Estimates, from a fitted model

# ML-estimated thermal conductivity [W/(m K)]; ML-estimated formation enthalpy [eV/atom]
Ge<sub>2</sub>V | 10.2, -0.17
P4/mmm Mn3SnTe4 | 1.41, -0.43
NdBe2 | 15.2, -0.06
VGeN2 | 18.7, -0.56
BiEuFPbS<sub>3</sub> | 0.73, -1.48
Re<sub>0.89</sub>W<sub>0.11</sub>C | 28.7, -0.08
HfPdSb (#216) | 5.5, -0.76
Be<sub>0.01</sub>Hg<sub>0.99</sub>Te | 1.60, -0.16
As<sub>3</sub>B<sub>4</sub> | 110, -0.10
Ce11Ni10 | 11.0, -0.35
Ca<sub>8</sub>Sb<sub>5</sub>Si<sub>3</sub> | 1.75, -0.85
F<sub>10</sub>Mn<sub>2</sub>Ni<sub>3</sub> | 4.98, -2.56
H<sub>12</sub>LiN<sub>4</sub>O<sub>3</sub> | 1.69, -0.61
Ba0.9Cd0.1TiS3 | 0.392, -1.84
BaS<sub>2</sub>Te | 1.21, -1.25
Er<sub>2</sub>Ho<sub>2</sub>Lu<sub>2</sub>O<sub>21</sub>Si<sub>6</sub> | 3.91, -3.55
AgNb<sub>8</sub>O<sub>23</sub>Rb<sub>5</sub> | 1.43, -2.67
Ni<sub>2</sub>S<sub>4</sub>Ti (#227) | 2.31, -0.88
Ag<sub>3</sub>As<sub>4</sub>S<sub>9</sub>Tl<sub>3</sub> | 0.495, -0.24
Ba<sub>0.25</sub>Sn<sub>0.75</sub>PbS<sub>2</sub> | 0.470, -0.72
Ca4.77Nd0.23P3O12F | 2.00, -3.36
LiY<sub>0.56</sub>Lu<sub>0.44</sub>F<sub>4</sub> | 4.21, -4.05
RhSi2HO6 | 7.1, -2.24
AsCoTe | 8.0, -0.31